Output of a DFT surrogate for known or invented materials (not calculations)

ML-r2SCAN with HSE06 band edges predicts that a Sn-on-Bi substitution in Cu<sub>2</sub>BiLaO<sub>2</sub>Se<sub>2</sub> (#99) (remark: further charges may be stable) has a transition level above valence band (0/-1) of 0.1 eV.

ML-r2SCAN+rVV10 with HSE06 band edges gives NiTe<sub>2</sub>/1L-α-In<sub>2</sub>Se<sub>3</sub> (octahedral In down) (remark: this method failed a lab check) an electron barrier of -0.3 eV.

ML-r2SCAN gives CeCuAl3 (P6/mmm) a formation energy of -0.5 eV/atom.

ML-r2SCAN with HSE06 band edges gives IrSn2 on 4H-SiC(000-1) (remark: this method failed a lab check) an electron barrier of 1.4 eV.

ML-r2SCAN gives the (010) surface of Sc3PbS (Cmcm) a work function of 3.8 eV.

ML-r2SCAN gives the (10-10) surface of Ti4AuC3 (P63/mmc) a work function of 4.0 eV.

an ML model of the study of a defect (r2SCAN+rVV10, against HSE06's band edges) predicts that a Se-on-As substitution in ordered In<sub>0.5</sub>Ga<sub>0.5</sub>As (#115) (remark: further charges may be stable) has a defect's formation energy in mid-gap, under the growth that favours it of 0.0 eV.

ML-r2SCAN with HSE06 band edges gives the H interstitial in ZrInCuSe<sub>3</sub> (#63) (in the growth that favours it most) (remark: further charges may be stable) a formation energy with Fermi level in mid gap of 1.5 eV.

ML-r2SCAN predicts that amorphous Ge<sub>15</sub>As<sub>12</sub>Te<sub>9</sub>Se<sub>64</sub> (at.%) (remark: a learned potential made the glass) has a static dielectric constant of 10.

ML-r2SCAN predicts that a Mn<sub>3</sub>Co/a-HfO<sub>2</sub> stack (remark: a learned potential made the glass; this method failed a lab check) has an effective work function of 4.1 eV.

ML-r2SCAN gives In<sub>2</sub>Zn<sub>9</sub>Y<sub>3</sub> (#71) a formation energy of -0.4 eV/atom.

ML-r2SCAN with HSE06 band edges gives a vacancy on the O sublattice in ScGeSbO<sub>5</sub> (#15) (remark: further charges may be stable) a transition level above valence band (0/-1) of 2.9 eV.

ML-HSE06 predicts that NbAg<sub>3</sub>S<sub>4</sub> (#187) has an electronic permittivity of 6.7.

ML-r2SCAN gives Mo<sub>2</sub>BiAgO<sub>8</sub> (#119) an estimated band gap of 2.5 eV.

ML-r2SCAN+rVV10 predicts that amorphous Ti60H35C5 at 1.875 g/cm³ (remark: a learned potential made the glass) has a Young's modulus of 109 GPa.

ML-r2SCAN predicts that Zr3Pt4Sb4 (Pc) has an electron effective mass of 0.8 m_e.

ML-r2SCAN gives Zr8Sc4B7PRu20 (Cmc21) a shear modulus of 110 GPa.

ML-r2SCAN gives the (310) surface of Zr3NbC3 (Cmcm) a surface energy of 1.9 J/m2.

ML-r2SCAN predicts that the (01-12) surface of ZrTaCo4SiGe (R-3m) has a surface energy of 2.3 J/m2.

ML-r2SCAN predicts that LiC<sub>3</sub>O<sub>5</sub>N<sub>4</sub>H (#2) has an electron effective mass of 10 m_e.

ML-r2SCAN gives a neutral vacancy on the Ca sublattice in CaSeO<sub>4</sub> (#63) (Ca-rich) a formation energy of 12.5 eV.

ML-r2SCAN gives SiNiPd2 (Pmmn) a plasma frequency of 4.5 eV.

ML-r2SCAN+rVV10 predicts that the (0001) facet of NaGeI<sub>3</sub> (#148) has an ionization potential of 6.2 eV.

ML-HSE06 + spin-orbit coupling predicts that In0.375Ga0.625As/AlAs0.875Sb0.125 on GaAs(001) (remark: this method failed a lab check) has a hole barrier from the first layer into the second of 0.4 eV.

ML-r2SCAN gives a neutral C vacancy in NbAl2Co3C6 (Pnma) (C-rich) a formation energy of 0.1 eV.

ML-r2SCAN+rVV10 predicts that amorphous (HfO<sub>2</sub>)<sub>0.913</sub>(Na<sub>2</sub>O)<sub>0.087</sub> (remark: a learned potential made the glass) has a density of 8.7 g/cm³.

ML-r2SCAN gives BiAg<sub>2</sub>AsS<sub>4</sub> (#74) a bulk modulus of 73 GPa.

ML-r2SCAN gives Cd<sub>9</sub>Si<sub>2</sub>Hg<sub>6</sub>Se<sub>15</sub>S<sub>4</sub> (#2) a bulk modulus of 41 GPa.

ML-r2SCAN with HSE06 band edges gives an Au-on-H substitution in C<sub>11</sub>H<sub>10</sub>N<sub>4</sub>O (#41) (in the growth that favours it most) (remark: further charges may be stable) a formation energy with Fermi level in mid gap of 2.4 eV.

ML-r2SCAN predicts that PbSr<sub>3</sub>O<sub>4</sub> (#31) has a static dielectric constant of 19.

ML-r2SCAN with HSE06's shift predicts that amorphous Hf94Ca6 oxide (remark: a learned potential made the glass; this method failed a lab check) has an estimated Tauc gap of 5.5 eV.

ML-r2SCAN+U on a learned potential's paths predicts that F vacancy hopping in NpK<sub>2</sub>Cs<sub>3</sub>F<sub>9</sub> (#164) (ion charge: -1, path: the easiest) has a migration barrier of 0.4 eV.